Te₀.₄₈Ti₀.₃Y₀.₂₂O₁.₈₉ glass by ML-r²SCAN (remark: a learned potential made the glass) -> static relative permittivity ε_r 20.6
amorphous Si69Ge17Ti14 oxide by ML-r²SCAN (remark: a learned potential made the glass) -> static relative permittivity ε_r 4.84
Ga₀.₅₁Se₀.₃₇S₀.₀₇Sb₀.₀₅ glass by ML-r²SCAN (remark: a learned potential made the glass) -> static relative permittivity ε_r 14.8
Si₀.₄₂C₀.₄B₀.₁O₀.₀₈ glass (mass density 2.651 g cm⁻³) by ML-r²SCAN (remark: a learned potential made the glass) -> static relative permittivity ε_r 11.8
La₀.₃₄Ta₀.₃₄Hf₀.₂₂Y₀.₁O₁.₉₅ glass by ML-r²SCAN (remark: a learned potential made the glass) -> static relative permittivity ε_r 20.8
Ta₀.₅₃Ga₀.₃₁Ti₀.₁₆O₂.₁₁ glass by ML-r²SCAN (remark: a learned potential made the glass) -> static relative permittivity ε_r 16.3
amorphous Al oxynitride with 27% N by ML-r²SCAN (remark: a learned potential made the glass) -> static relative permittivity ε_r 9.0
Se₀.₇₂Sb₀.₁₆Ge₀.₁₂ glass by ML-r²SCAN (remark: a learned potential made the glass) -> static relative permittivity ε_r 13.6
As₀.₄₈Te₀.₄₂Sn₀.₁ glass by ML-r²SCAN (remark: a learned potential made the glass) -> static relative permittivity ε_r 28.6
silicon niobium oxynitride glass (Nb/(Si+Nb) = 0.16, N/(N+O) = 0.05) by ML-r²SCAN (remark: a learned potential made the glass) -> static relative permittivity ε_r 5.19
aluminum silicon oxynitride glass (Si/(Al+Si) = 0.09, N/(N+O) = 0.05) by ML-r²SCAN (remark: a learned potential made the glass) -> static relative permittivity ε_r 8.3
amorphous Bi45Sb41Sn14 oxide by ML-r²SCAN (remark: a learned potential made the glass) -> static relative permittivity ε_r 20.7
amorphous Co68H14Si18 at 2.270 g/cm³ by ML-r²SCAN (remark: a learned potential made the glass) -> static relative permittivity ε_r 14.9
Si₀.₆₈Al₀.₂₃Zn₀.₀₉O₁.₈ glass by ML-r²SCAN (remark: a learned potential made the glass) -> static relative permittivity ε_r 4.99
Ti₀.₄₄Y₀.₂₉Hf₀.₁₅Si₀.₁₂O₁.₈₆ glass by ML-r²SCAN (remark: a learned potential made the glass) -> static relative permittivity ε_r 20.0
W₀.₄₇Te₀.₃₁As₀.₂₂ glass by ML-r²SCAN (remark: a learned potential made the glass) -> static relative permittivity ε_r 19.2